Surrogate-model predictions

ML-estimated HSE06 gives a N-on-C substitution complexed with a S-on-C substitution in 3C-CSi (remark: shallow levels aren't counted) a (+1/+2) double donor level above the valence band of 1.86 eV.
ML-predicted r2SCAN predicts that diffusion of O-site I via O vacancies in polar orthorhombic HfO$_{2}$ (q=-1) has a migration barrier of 3.25 eV.
ML-estimated HSE06 predicts that a Hf-on-Ga substitution complexed with the N self-interstitial in wurtzite GaN [P6$_{3}$mc] has an association energy for Hf$_{\mathrm{Ga}}^{+1}$ + N$_{\mathrm{i}}^{+1}$ -> (Hf$_{\mathrm{Ga}}$–N$_{\mathrm{i}}$)$^{+2}$ (positive = bound) of -0.49 eV.
ML-estimated HSE06 predicts that a Cd-on-Si substitution complexed with a Sn-on-Si substitution in beta-N$_{4}$Si$_{3}$ (remark: shallow levels aren't counted) has a (-4/-2) transition level above the valence band of 4.97 eV.
estimated r2SCAN predicts that Cd interstitial migration in tetragonal O$_{2}$Zr (q=+2) has a migration barrier of 1.76 eV.
ML-r2SCAN predicts that diffusion of O-site As via O vacancies in corundum Al$_{2}$O$_{3}$ (q=-1) has a migration barrier of 4.82 eV.
surrogate HSE06 gives a Ca-on-Al substitution complexed with a Fe-on-Al substitution in wurtzite AlN [P6$_{3}$mc] (remark: shallow levels aren't counted) a (-1/0) acceptor level above the valence band of 1.31 eV.
ML-estimated HSE06 predicts that a Be substitutional complexed with the F interstitial in cubic diamond (C) has an association energy for neutral defects (positive = bound) of 3.58 eV.
ML-predicted HSE06 predicts that Ag on Ga's site next to Y on Ga's site in β-Ga2O3 [C2/m] (remark: shallow levels aren't counted) has a (0/+1) donor level above the valence band of 0.61 eV.
ML-estimated HSE06 predicts that an As-on-O substitution complexed with a Sr-on-Ge substitution in alpha-quartz GeO$_{2}$ [P3$_{1}$21] (remark: shallow levels aren't counted) has a (0/+1) donor level above the valence band of 3.11 eV.
ML-HSE06 predicts that an As-on-Si substitution complexed with a Sc-on-Si substitution in alpha-quartz O$_{2}$Si has an association energy for E$_{F}$ at midgap (positive = bound) of 1.41 eV.